crystal	symmetry	system	theory	ionisation energy [eV]
K2FeTiO4	Pca21	(001) surface, from the bulk band edges	ML-r²SCAN+U	2.72
Sr2NiMoO6	I4/m	(101) surface, from the bulk band edges	ML-DFT-r2SCAN	4.88
YOF(101) surface	P4/nmm, #129	from the bulk band edges	ML-DFT-HSE06	7.06
KNiF5(012) surface	P21/c, #14	from the bulk band edges	ML-DFT-HSE06	10.57
Sr2Ca2Br3Cl3O(130) surface	C222, #21	from the bulk band edges	ML-DFT-HSE06	6.94
ScWO4Cl(211) surface	P4/nmm, #129	from the bulk band edges	ML-DFT-r2SCAN	8.71
LuAl(BO3)2(10-11) surface	P3, #143	from the bulk band edges	ML-DFT-r2SCAN	7.88
CsRbPbS3	P-1	(30-2) surface, from the bulk band edges	ML-r²SCAN+rVV10	4.91
AgCdRhF6	P42nm	(100) surface, from the bulk band edges	ML-DFT-r2SCAN	6.92
Y2O3(OH)2(001) surface	C2/m, #12	from the bulk band edges	ML-r²SCAN+U+rVV10	4.86
K2ZnSiS4(120) surface	Pmn21, #31	from the bulk band edges	ML-DFT-r2SCAN	4.84
Ca3(IO4)2(100) surface	P21/c, #14	from the bulk band edges	ML-DFT-HSE06	6.69